Predictions of a model fitted to DFT for materials that may not exist (not calculations)

tetragonal As3 Bi1 O4 Pt4 (P-42m, No. 111) by ML-r2SCAN → elastic stiffness C12 110 GPa
tetragonal Pt9 Ru1 Ti2 (P4/mmm, No. 123) by ML-r2SCAN → elastic stiffness C12 211 GPa
tetragonal Au4 Mn1 Zr1 (P4/mmm, No. 123) by ML-r2SCAN → elastic stiffness C12 140 GPa
trigonal Mn2 Pt1 Sb6 (P-31m, No. 162) by ML-r2SCAN → elastic stiffness C12 45 GPa
rhombohedral Al6 Cu1 Mn1 Rh4 Zn3 (R-3m, No. 166) by ML-r2SCAN → elastic stiffness C12 116 GPa
hexagonal Mg2 Ni3 Rh1 (P6_3/mmc, No. 194) by ML-r2SCAN → elastic stiffness C12 103 GPa
tetragonal Pt4 Ta1 Zr3 (P4/mmm, No. 123) by ML-r2SCAN → elastic stiffness C12 125 GPa
tetragonal Co1 Rh4 Si1 (P4_2/mmc, No. 131) by ML-r2SCAN → elastic stiffness C12 177 GPa
orthorhombic Ca1 Pt1 Si1 Sr1 (Cmcm, No. 63) by ML-r2SCAN → elastic stiffness C12 33 GPa
cubic Au1 Co6 Y12 (Im-3, No. 204) by ML-r2SCAN → elastic stiffness C12 36 GPa
tetragonal Ti1 Zn3 (I4/mmm, No. 139) by ML-r2SCAN → elastic stiffness C12 93 GPa
cubic LaGe (lanthanum monogermanide) (Pm-3m, No. 221) by ML-r2SCAN → elastic stiffness C12 52 GPa
monoclinic Ca1 Pt4 Sc2 Y1 (P2/m, No. 10) by ML-r2SCAN → elastic stiffness C12 90 GPa
B2MgPtO6 (P21/c) by ML-r2SCAN → elastic stiffness C12 116 GPa
cubic Mn2 Zr1 (Fd-3m, No. 227) by ML-r2SCAN → elastic stiffness C12 21 GPa
rhombohedral B6 Ni12 Tb1 (R-3m, No. 166) by ML-r2SCAN → elastic stiffness C12 153 GPa
tetragonal Mn2 Ni1 Rh1 (I4/mmm, No. 139) by ML-r2SCAN → elastic stiffness C12 124 GPa
tetragonal Ni2 Sb1 Ta1 (P4/mmm, No. 123) by ML-r2SCAN → elastic stiffness C12 135 GPa
C6H4PbN2O5 (P42/m) by ML-r²SCAN+rVV10 → elastic stiffness C12 19 GPa
orthorhombic ordered TaGaAgSe1.5S3.5 (Fmm2, No. 42) by ML-r²SCAN+rVV10 → elastic stiffness C12 24 GPa
monoclinic ordered AgTe0.5Se0.5S (Cc, No. 9) by ML-r2SCAN → elastic stiffness C12 22 GPa
hexagonal Ga1 Hf2 Mg2 Zn1 (P-6m2, No. 187) by ML-r2SCAN → elastic stiffness C12 54 GPa
orthorhombic InTeCl (indium telluride chloride) (Pnnm, No. 58) by ML-r²SCAN+rVV10 → elastic stiffness C12 12 GPa
tetragonal Nb5 Si1 V4 (P4/mmm, No. 123) by ML-r2SCAN → elastic stiffness C12 140 GPa